Estimates, from a fitted model

For each compound: ML-estimated fundamental band gap [eV]; ML-estimated static permittivity; ML-estimated bulk modulus [GPa]; ML-estimated Debye temperature [K]; ML-estimated enthalpy of formation [eV/atom]
CdBr is 2.69 13.4 21.2 138 -0.80
Sr0.8Ca0.2Cl2 is 7.24 7.5 34.1 241 -2.83
Lu0.28Tb0.72VO4 is 3.55 11.0 132 412 -3.16
K2NaYBr6 is 5.16 7.0 15.4 160 -2.09
TlSe4Sc is 1.19 23.5 33.6 183 -0.88
BaAlZn3Se8 is 2.46 11.3 40.7 223 -0.99
Gd4GaSb0.41As0.59S9 is 2.30 18.0 66 274 -1.72
Rb2KInCl6 is 4.55 6.5 16.8 175 -1.96
Al1.96In0.04S3 is 3.82 13.8 86 468 -1.32
Ca0.3Mg0.7Se is 3.97 13.5 56 335 -1.73
CeDy0.8Er0.2S3 is 1.33 20.0 82 286 -2.38
K3Nd3S15.84P4Se0.16 is 2.95 10.8 28.2 241 -1.29
TlPO2 is 3.38 13.2 24.4 197 -1.63
Ta2Tl3.2Na0.8S11 is 1.77 16.4 22.9 164 -0.65
Sr8.007Si2.043Bi7.3131In0.6359Se24 is 0.97 42.0 39.4 188 -1.09
Dy3Al0.5Ge0.04Si0.96S7 is 2.60 15.0 74 309 -1.86
hexagonal Zn0.85Ba0.15O (P6_3mc) is 3.39 10.1 114 371 -1.98
Tl2Cr1.5S1.5O12 is 2.51 9.4 29.4 232 -1.30
orthorhombic Ba2Te5BiIn (Cmc2_1) is 1.19 24.1 31.2 160 -1.06
PrY0.3Ho2.7S6 is 2.22 18.5 78 283 -2.36
Ga0.19P0.81 is 1.08 13.6 60 406 -0.24
KHo0.92La0.08O2 is 5.77 13.1 84 391 -3.08
SrCe2Se4 is 1.88 16.2 58 230 -2.26
Sr3V2(SO4)4 is 2.71 8.6 54 378 -2.32
Mn0.99Ag0.01Br is 2.88 8.2 21.8 179 -0.84
CdAsO3 is 3.62 10.6 89 323 -1.46
Sm0.8Nd0.2CuS2 is 1.99 17.9 79 297 -1.59
KAgSnSe3 is 1.61 11.4 20.9 155 -0.64
KTaMoO6 is 3.34 27.1 64 330 -2.50
cubic Ba3Ag2Ge2Se8 (I-43d) is 1.90 12.9 37.4 194 -1.17
orthorhombic Sn0.11Ge0.89Se (Pnma) is 1.09 25.4 33.7 211 -0.29
Cs3Eu3SnSb3S10 is 1.61 12.7 25.0 175 -1.31